crystal  symmetry  theory  n
BaAg2MnS2O8  P-3  ML-HSE06  1.76
Ba6TiO8  Fm-3m  ML-PBE0, of the electrons alone, at long wavelengths  1.90
CdMn2O5  C2/c  ML-r²SCAN and HSE06  2.48
Li3AlP2  Ibam  ML-HSE06  2.59
V2GaCu7Se5S5  Pnma  ML-HSE06  2.63
Ti15SnO32  P-4m2  ML-HSE06  2.28
Rb3Na6Al2B3P2O17  P1  ML-r2SCAN  1.537
Ge2Mn3O8  Pmn21  ML-HSE06, on the structure from r²SCAN, of the electrons alone, at long wavelengths  2.03
ZnRh2SiS6  Cm  ML-r²SCAN+rVV10 and PBEsol+U  3.39
CaSiO3 (monocalcium silicate)  Imma  ML-r²SCAN+U+rVV10 and HSE06  1.87
Rb2NaNdTiCr2O8  I4mm  ML-r2SCAN  2.11
Ca2CoO3  Immm  ML-PBEsol+U  2.14
Ca(VO)2(PO4)2  C2/c  ML-HSE06  1.85
NaPt2Se3  P63mc  ML-r²SCAN, of the electrons alone, at long wavelengths  3.29
RhMnVO4  Cmcm  ML-r²SCAN+U and HSE06  2.43
Li2NiW2O8  P-1  ML-HSE06, on the structure from r²SCAN+U, of the electrons alone, at long wavelengths  2.07
Ba2CaSO6  C2/m  ML-HSE06  1.85
PbTiO4  P2/c  ML-PBE0, of the electrons alone, at long wavelengths  2.35
GaSnO(BO3)  Pnma  ML-HSE06  1.99
KIr(SO4)2  P-1  ML-r²SCAN and HSE06  1.69
Mg2TeS  P-1  ML-PBEsol, of the electrons alone, at long wavelengths  2.23
MnIn2TeSe2S  P2  ML-r²SCAN and r²SCAN+rVV10  2.61
LaAuTe2  R-3m  ML-HSE06, of the electrons alone, at long wavelengths  2.72
GaV3O9  C2/c  ML-HSE06  1.89
PdSnSeS2  C2/m  ML-r²SCAN and r²SCAN+rVV10  2.91
Cs2Pt3S4  Fmmm  ML-r²SCAN and r²SCAN+rVV10  2.42
GeSi7O16  P3121  ML-HSE06  1.541
CoAs2Te2O10  P-1  ML-HSE06, on the structure from r²SCAN+U, of the electrons alone, at long wavelengths  2.13
MgSc2SiN4  I-42m  ML-r2SCAN  2.37
CaBe4Cu2F14  P42/mnm  ML-HSE06  1.401
Y2Ru2O7 (yttrium ruthenate)  P1  ML-r²SCAN and HSE06  2.53
Mg2SiO4 (dimagnesium silicate)  Imma  ML-HSE06  1.68